Ti$_{3}$Ni deposited on amorphous Al$_{2}$O$_{3}$; ML-r²SCAN (remark: a learned potential made the glass); rigid work of separation 3.61 J m-2
ScZnNF$_{2}$ [Cm]; ML-r2SCAN+rVV10; shear modulus μ 39.8 GPa
Ni2ZnAu [P3]; ML-r²SCAN; ω$_{p}$ 4.39 eV
intermetallic CuAuAl [I4mm]; ML-r²SCAN; estimated band gap E$_{g}$ 0.00 eV
CoSi$_{2}$(111) (fluorite type)–Ta(110) interface; ML-r2SCAN+rVV10 (remark: this method failed a lab check); separation work 4.54 J m-2
intermetallic Mg$_{5}$Sn$_{4}$Zn$_{4}$ [I4/m]; ML-r²SCAN; ω$_{p}$ 5.00 eV
scandium zirconium selenide (Sc$_{6}$ZrSe$_{8}$) [Fm$\bar{3}$m]; ML-r²SCAN; shear modulus μ 47.3 GPa
Cs4Sc6UBe2O16 [Cm]; ML-HSE06; optical permittivity ε$_{opt}$ 3.44
Fm-3m CaTe(100) on Fddd Sc2Te3(001); ML-r2SCAN+rVV10 (remark: this method failed a lab check); ideal work of separation (W$_{sep}$) 0.60 J m-2
ordered In$_{0.75}$Al$_{1.25}$O$_{3}$ [Pm], temperature: 300; ML-r²SCAN; isotope-pure κ$_{ph}$ at T = 300 K, averaged over directions (BTE, r2SCAN) 8.7 W/(m K)
silver tantalum oxide (Ag$_{2}$Ta$_{4}$O$_{11}$) [R$\bar{3}$c]; ML-HSE06; optical permittivity ε$_{opt}$ 5.01
NbN on Ge(111); ML-r²SCAN; interface energy per unit area 0.72 J m-2